Surrogate-model predictions for known or invented materials (not simulated directly)

Task: estimate the ML-r2SCAN meta-GGA result for Cu32Ga7Mg8Zn (space group P2/c, no. 13).
Answer: magnetisation μ0M 0.026 T

Q: What does ML-r²SCAN+SOC give for GeO5Y2 (space group Cmcm, no. 63)?
A: The r²SCAN bandgap including SOC is 4.21 eV.

Q: What does ML-r²SCAN+rVV10 give for Ca3O2Se (space group Cc)?
A: The predicted smallest direct band-gap energy Eg,dir is 2.99 eV.

Q: What does ML-r2SCAN meta-GGA give for Al2C2Y (space group P-3m1, no. 164)?
A: The real permittivity ε′ at 633 nm is 5.1.

Q: What does ML-r2SCAN meta-GGA give for Ta2CuGa2In3 (space group Pmm2)?
A: The C12 is 74 GPa.

Task: estimate the ML-r²SCAN+SOC result for LiZnScTe3 (space group Cmcm).
Answer: spin splitting ΔEVB 0.00 meV

Q: What does ML-r²SCAN+rVV10 with HSE06 band edges give for Ba3SnO(100)/trigonal SiO2(10-10) (remark: this method failed a lab check)?
A: The hole barrier height is 5.32 eV.

Task: estimate the ML-r²SCAN+rVV10 result for K3P2Sc (space group Ibam, no. 72) (at 300 K).
Answer: median heat-carrier lifetime 4.5 ps